Estimates for ideal, clean interfaces

Pd₇Se₄(010)/LaSe(100) was studied in surrogate r²SCAN+rVV10, where its separation work equals 2.33 J m⁻².
Y₂C₃(100)/ZrGe₂(010) was studied in surrogate r²SCAN+rVV10, where its separation work equals 2.26 J m⁻².
Pm-3n Mo3Si(100) on Pm-3m Pd3Sn(100) was studied in surrogate r²SCAN+rVV10, where its separation work equals 4.33 J m⁻².
Pnma Ca3SiO(110) on P63/mmc MoSe2(0001) was studied in surrogate r²SCAN+rVV10, where its separation work equals 0.65 J m⁻².
AlTi₄N₃(0001)/CoSi₂(110) was studied in surrogate r²SCAN+rVV10, where its separation work equals 4.94 J m⁻².
Re(101̄1)/TiAlN₂(001) [rock salt (100)] was studied in surrogate r²SCAN+rVV10, where its separation work equals 3.76 J m⁻².
Within surrogate r²SCAN+rVV10, WN(101̄0)/Ni₃P(100) is found to have a separation work of 2.12 J m⁻².
Within surrogate r²SCAN+rVV10, LaOCl(001)/cubic CsPbBr₃(110) is found to have a separation work of 0.27 J m⁻².
Within surrogate r²SCAN+rVV10, Pd₂Si(112̄1)/PdTe₂(0001) is found to have a separation work of 1.3 J m⁻².
Pm(0001)/Mo(111) was studied in surrogate r²SCAN+rVV10, where its separation work equals 3.26 J m⁻².
Within surrogate r²SCAN+rVV10, WN(101̄2)/Sb₂Se₃(100) (remark: this method failed a lab check: work of separation) is found to have a separation work of 2.4 J m⁻².
Within surrogate r²SCAN+rVV10, Na₃As(0001)/CaGeN₂(110) is found to have a separation work of 0.57 J m⁻².
Cmcm LaRh(010) on Fm-3m KF(100) was studied in surrogate r²SCAN+rVV10 (remark: this method failed a lab check: work of separation), where its separation work equals 0.32 J m⁻².
Within surrogate r²SCAN+rVV10, Ti₂AlC(0001)/Ba₄As₂O(001) (remark: this method failed a lab check: work of separation) is found to have a separation work of 1.56 J m⁻².
ErMg(111)/NbRh₃(100) was studied in surrogate r²SCAN+rVV10, where its separation work equals 4.07 J m⁻².
Pnma CoB(110) on Cmcm YGe(010) was studied in surrogate r²SCAN+rVV10, where its separation work equals 3.28 J m⁻².